Estimates, from a fitted model

ML-estimated lattice constant c [Å]:
Sr5Ir5O13 [P4/m]: 8.27
NaPrS2 [R-3m]: 21.33
Ir0.76Ru0.24 [P63/mmc]: 5.27
NSc7Br12 [R-3]: 13.31
Ca3YPC3O13 [R3m]: 10.32
KHoSe2 [R-3m]: 23.45
Nd2Pt2.37As0.63 [P4/mbm]: 5.51
MoTeO [P4/nmm]: 7.93